# Output of a DFT surrogate for known or invented materials (not simulated directly)

ML-HSE06 run on Sn2SiSe6 (Ibam), (130) surface plane, from the bulk band edges finished: ionization potential = 6.3 eV
ML-GGA-PBEsol run on Cr2ScSi2C (P4/mmm) finished: shear modulus = 112 GPa
ML-r2SCAN+rVV10 run on zirconium(0001)/ML tin monoxide contact finished: unrelaxed work of separation = 1.6 J/m²
ML-r2SCAN+rVV10 run on GaLa4Sr14As3Se17 (P63) finished: mean electron mass = 0.6 electron masses